Approximate values from a learned model for real and hypothetical materials (not simulated directly).

rhombohedral InNi2Cu2 [R-3m, No. 166] | ML-r2SCAN meta-GGA | L*: 77.2
monoclinic ordered Sc3BaTe1.5S0.5 [C2/m, No. 12] | ML-r2SCAN meta-GGA | L*: 65.5
rhombohedral MgAu3Zn4 [R-3m, No. 166] | ML-r2SCAN meta-GGA | L*: 88.7
Y3Sb7Ga4 [C2/m] | ML-r2SCAN meta-GGA | L*: 77.5